monolayer HfS2 on Ru(0001) was studied in ML-r2SCAN+rVV10, where its unrelaxed W_sep equals 1.6 J/m^2. monolayer ZrS3 on Ta(111) was studied in ML-r2SCAN+rVV10, where its unrelaxed W_sep equals 6.5 J/m^2. Within ML-r2SCAN+rVV10, ML GaTe/Rh(110) is found to have an unrelaxed W_sep of 1.7 J/m^2. ML GaSe/NiAl(110) was studied in ML-r2SCAN+rVV10, where its unrelaxed W_sep equals 0.3 J/m^2.